Estimated by a model fitted to DFT

Within ML-HSE06, the Cd_Hf-Y_Hf complex in polar orthorhombic HfO2 is found to have a binding energy (positive if they attract) (Fermi level at mid-gap) of -0.25 eV.

Substitutional Hf on the C site with a single Al atom replacing Si as its nearest neighbour in 4H-SiC was studied in surrogate HSE06, where its binding energy (Fermi level at mid-gap) equals 0.6 eV.

The vanadium interstitial next to the Na interstitial in Si was studied in estimated hybrid DFT (HSE06), where its pairing energy for (Na_{i}–vanadium_{i}) (q = 0) formed from Na_{i} (q = +1) + vanadium_{i} (q = 0) + e⁻ (energy released on pairing) equals 0.57 eV.

An extra C atom between lattice sites directly beside Ga substituting for O in monoclinic ZrO2 (P21/c) was studied in surrogate HSE06, where its binding energy for Ga_O(-1) + C_i(-1) → Ga_O–C_i(-2) equals 1.36 eV.

Within ML-predicted HSE06, substitutional N on the O sublattice next to a Zr_In substitution in InGaZnO4 (P2/m) (an ordered alloy) is found to have a binding energy (positive if they attract) (between neutral defects) of 1.4 eV.

The 1NN complex of the Ti-on-Ga substitution with the N_As substitutional defect in zinc-blende GaAs (F-43m) was studied in ML-HSE06, where its pair binding energy for a Fermi level at the conduction band's bottom equals 0.34 eV.

Within ML-predicted HSE06, B replacing an Al atom paired with La at an Al site in α-Al2O3 is found to have a binding energy (Fermi level at the valence band's top) of 0.13 eV.

Within ML-estimated HSE06, a vanadium interstitial defect next to substitutional C in diamond-cubic Ge is found to have a binding energy (positive if they attract) (between neutral defects) of 0.43 eV.

In at a B site paired with Lu on the B site in bulk hexagonal BN was studied in ML-HSE06, where its binding energy of the neutral pair equals 0.36 eV.

Within ML-predicted HSE06, scandium at a magnesium site next to zirconium at a magnesium site in rock-salt MgO is found to have a pair binding energy at total charge 0 of 0.58 eV.

Within estimated HSE06, a single P atom replacing In and Mo occupying one In site side by side in bixbyite In2O3 (Ia-3) is found to have a binding energy (positive if they attract) (Fermi level at the conduction band's bottom) of 0.44 eV.

Within surrogate HSE06, an Y atom occupying a Mo site paired with a H_i interstitial in 2H-MoS2 (P63/mmc) is found to have a charge-conserving binding energy for Y_Mo(-1) + H_i(+1) → Y_Mo–H_i(0) of 0.86 eV.

Within ML-estimated HSE06, the N vacancy beside Hf in place of one Si atom in beta-Si3N4 (P63/m) is found to have an energy gain upon Hf_Si(-1) + v_N(-2) → Hf_Si–v_N(-3) of 2.28 eV.

The nearest-neighbour pair of the Be_Ga substitutional defect and one Si atom in place of a host N atom in wurtzite GaN (P63mc) was studied in ML-estimated HSE06, where its fixed-charge binding energy (q = -2) equals -0.28 eV.

Within estimated HSE06, the K_i-Li_i complex in α-quartz SiO2 (P3221) is found to have a binding energy (positive if they attract) (Fermi level at the valence band's top) of -1.02 eV.

Fe on Sn's site next to La on Sn's site in tetragonal rutile SnO2 was studied in ML-estimated HSE06, where its energy lowering upon pairing, Fe_Sn(+1) + La_Sn(+1) → Fe_Sn–La_Sn(+2) equals 0.61 eV.

Na occupying one In site next to Al occupying one In site in CuAu-I ordered InGaAs2 (an ordered alloy) was studied in estimated HSE06, where its binding energy of the complex formed via Al_In(0) + Na_In(-1) → Al_In–Na_In(-1) equals 0.09 eV.

Within ML-estimated HSE06, Ca on the In sublattice immediately neighbouring a vacant In site in zinc-blende InP (F-43m) is found to have a binding energy (positive if they attract) (between neutral defects) of 1.42 eV.

Within surrogate HSE06, N on the O sublattice as a nearest neighbour of an extra O atom between lattice sites in HfZrO4 (Pc) (an ordered alloy) is found to have a binding energy (positive if they attract) (N_O(+3) + O_i(0) → N_O–O_i(+3)) of 2.44 eV.

The Cu_Zn-H_i pair in zinc-blende ZnS was studied in estimated HSE06, where its binding energy (positive if they attract) (Cu_Zn(-1) + H_i(+1) → Cu_Zn–H_i(0)) equals 1.16 eV.

A K_La substitution next to substitutional Sn on the La sublattice in hexagonal La2O3 (P-3m1) was studied in ML-predicted HSE06, where its binding energy of the neutral pair equals 3.6 eV.